{"formula": "lanthanum rhodium silicide (La3Rh7Si2)", "sg": "#166", "case": "neutral V_Rh, Rh-rich", "xc": "ML-r²SCAN", "formation enthalpy [eV]": 1.79}
{"formula": "Ti2AlC on 6H-SiC(0001)", "xc": "ML-r2SCAN with HSE06 band edges", "remark": "this method failed a lab check", "n-type SBH [eV]": 0.72}
{"formula": "Ta", "sg": "Im-3m", "case": "dilute P solute", "xc": "ML-r²SCAN", "ΔH_sol (elemental solute reference) [eV]": -0.73}
{"formula": "R3m MoS2(0001) on I-42m Ag2ZnSnS4(110)", "xc": "ML-r2SCAN+rVV10 with HSE06 band edges", "hole barrier from MoS2 into Ag2ZnSnS4 [eV]": 0.37}
{"formula": "rubidium cadmium scandium telluride (RbCdScTe3)", "sg": "#63", "xc": "ML-r2SCAN+rVV10", "m_e* [m0]": 0.94}
{"formula": "ZrNi/ZnS(001) Schottky contact", "xc": "ML-r2SCAN with HSE06 band edges", "remark": "this method failed a lab check", "n-type SBH [eV]": 1.00}
{"formula": "amorphous Fe84Si6Ta10", "xc": "ML-r²SCAN", "remark": "a learned potential made the glass; the modulus is about 15% above a fully relaxed glass's", "modulus of elasticity [GPa]": 151}
{"formula": "cesium rhenium nitride (Cs3ReN3)", "sg": "#14", "case": "H_i", "xc": "an ML model of the study of a defect (r2SCAN, against HSE06's band edges)", "remark": "further charges may be stable", "ΔE_f of the defect at midgap under optimal growth conditions for its formation [eV]": 1.10}
{"formula": "amorphous Zr54W41Si5", "xc": "ML-r²SCAN", "remark": "a learned potential made the glass; the modulus is about 15% above a fully relaxed glass's", "modulus of elasticity [GPa]": 105}
{"formula": "amorphous SiO2/HfO2 with a mixed-oxide dipole layer (50% Ba, 50% Eu)", "xc": "ML-r²SCAN", "remark": "a learned potential made the glass; this method failed a lab check; the HfO2 is largely crystalline", "V_t shift [V]": -0.968}
{"formula": "sodium lutetium antimonide (Na6LuSb3)", "sg": "#2", "xc": "ML-r2SCAN+rVV10", "m_e* [m0]": 0.70}
{"formula": "Co1 Ge2 Na1 O6", "sg": "#1", "xc": "ML-DD-r2SCANH with spin-orbit coupling", "predicted energy band gap [eV]": 4.19}
{"formula": "Ca2ZnPdO5", "sg": "Cmc21", "xc": "ML-r²SCAN", "m_h* [m0]": 2.45}
{"formula": "silver gallium chloride (Ag2GaCl6)", "sg": "#15", "xc": "ML-HSE", "predicted energy band gap [eV]": 0.04}
{"formula": "Pt3Zn2", "sg": "R-3m", "case": "(0001) surface", "xc": "an ML model of the study of adsorption in HSE06 (starting from r2SCAN+rVV10's structures)", "HSE06 adsorption energy of CO [eV]": -1.27}
{"formula": "Li3RaMoN3", "sg": "R-3", "xc": "ML-r²SCAN", "m_e* [m0]": 1.75}